# Output of a DFT surrogate for materials that may not exist (not calculations)

[ML-r2SCAN meta-GGA] GaSn2Pd8 (Immm, no. 71): plasmonic FOM (−Re ε/Im ε) at 633 nm = 0.4
[ML-r2SCAN + spin-orbit coupling] Hf2Rb4I3BrCl8 (Cc, no. 9): spin-splitting energy ΔE (CB) = 1 meV
[ML-r2SCAN meta-GGA] Zn6AuCo5 (R-3m, no. 166): cohesion energy calculated with SO coupling = 3.0 eV atom⁻¹
[ML-r2SCAN+rVV10 shifted to the HSE06 gap] ZrSc3Cs3Se8 (R-3m, no. 166): Δn (long-wavelength limit) = 0.21